Estimated by a model fitted to DFT

## rutile TiO2 in P42/mnm, Ga on O's site next to Li on Ti's site
ML-predicted HSE06 results
pair binding energy for Ga$_\text{O}^{3+}$ + Li$_\text{Ti}^{3-}$ ⇌ (Ga$_\text{O}$-Li$_\text{Ti}$)$^{0}$ (positive means attraction): 1.33 eV

## hexagonal boron nitride, (Ga$_\text{B}$–C$_\text{B}$) defect complex
surrogate HSE06 results
pair binding energy for C$_\text{B}^{+}$ + Ga$_\text{B}^{0}$ ⇌ (C$_\text{B}$-Ga$_\text{B}$)$^{+}$ (positive means attraction): 0.42 eV

## cubic scandium sesquioxide in Ia$\bar{3}$, (Zr$_\text{Sc}$–Zn$_\text{Sc}$) defect complex
estimated HSE06 results
pair binding energy for Zn$_\text{Sc}^{+}$ + Zr$_\text{Sc}^{+}$ ⇌ (Zn$_\text{Sc}$-Zr$_\text{Sc}$)$^{2+}$ (positive means attraction): -0.05 eV

## HfZrO4 in Pc, Zn on Hf's site next to interstitial O, an ordered alloy
estimated HSE06 results
pair binding energy for Fermi level at the host's own trapped hole's level (positive means attraction): 1.14 eV

## wurtzite ZnO in P63mc, Mg on Zn's site next to interstitial Mn
ML-HSE06 results
pair binding energy for Mg$_\text{Zn}^{0}$ + Mn$_\text{i}^{2+}$ ⇌ (Mg$_\text{Zn}$-Mn$_\text{i}$)$^{2+}$ (positive means attraction): 0.06 eV

## fluorite calcium difluoride, (Y$_\text{Ca}$–S$_\text{F}$) defect complex
surrogate HSE06 results
pair binding energy for Fermi level at the conduction band minimum (positive means attraction): 0.33 eV

## rhombohedral lanthanum aluminium oxide, (O$_\text{La}$–As$_\text{Al}$) defect complex
ML-HSE06 results
pair binding energy for As$_\text{Al}^{2+}$ + O$_\text{La}^{-}$ ⇌ (As$_\text{Al}$-O$_\text{La}$)$^{+}$ (positive means attraction): 0.98 eV

## cubic ceric oxide, (Sn$_\text{Ce}$–Mg$_\text{Ce}$) defect complex
ML-estimated HSE06 results
pair binding energy for Mg$_\text{Ce}^{+}$ + Sn$_\text{Ce}^{0}$ ⇌ (Mg$_\text{Ce}$-Sn$_\text{Ce}$)$^{+}$ (positive means attraction): 0.61 eV

## ferroelectric orthorhombic hafnium(IV) oxide, (Cu$_\text{i}$–Fe$_\text{Hf}$) defect complex
ML-predicted HSE06 results
pair binding energy for Fe$_\text{Hf}^{-}$ + Cu$_\text{i}^{2+}$ ⇌ (Fe$_\text{Hf}$-Cu$_\text{i}$)$^{+}$ (positive means attraction): 1.02 eV

## diamond-cubic germanium in Fd$\bar{3}$m, (Cr$_\text{i}$–P$_\text{Ge}$) defect complex
surrogate HSE06 results
pair binding energy for P$_\text{Ge}^{+}$ + Cr$_\text{i}^{0}$ ⇌ (P$_\text{Ge}$-Cr$_\text{i}$)$^{+}$ (positive means attraction): 0.27 eV

## hexagonal La2O3 in P-3m1, As on La's site next to a vacancy of La
ML-HSE06 results
pair binding energy for As$_\text{La}^{2+}$ + V$_\text{La}^{-}$ ⇌ (As$_\text{La}$-V$_\text{La}$)$^{+}$ (positive means attraction): 0.69 eV

## wurtzite aluminium nitride, vanadium interstitial neighboring a Sc atom occupying an Al lattice site
estimated HSE06 results
pair binding energy for Sc$_\text{Al}^{0}$ + vanadium$_\text{i}^{-}$ ⇌ (Sc$_\text{Al}$-vanadium$_\text{i}$)$^{-}$ (positive means attraction): 0.85 eV

## alpha-quartz SiO2 in P3221, Al on Si's site next to interstitial H
ML-predicted HSE06 results
pair binding energy for Al$_\text{Si}^{-}$ + H$_\text{i}^{+}$ ⇌ (Al$_\text{Si}$-H$_\text{i}$)$^{0}$ (positive means attraction): 1.68 eV

## alpha-tin(II) oxide, (Ge$_\text{Sn}$–Al$_\text{Sn}$) defect complex
surrogate HSE06 results
pair binding energy for Fermi level at the valence band maximum (positive means attraction): 0.03 eV

## 2H-tungsten(IV) sulfide, (Li$_\text{i}$–C$_\text{S}$) defect complex
surrogate HSE06 results
pair binding energy for Fermi level at the conduction band minimum (positive means attraction): 1.84 eV

## molybdenite (moly disulfide) in P6$_{3}$/mmc, (Li$_\text{Mo}$–C$_\text{S}$) defect complex
estimated HSE06 results
pair binding energy for C$_\text{S}^{0}$ + Li$_\text{Mo}^{-}$ ⇌ (C$_\text{S}$-Li$_\text{Mo}$)$^{-}$ (positive means attraction): 1.4 eV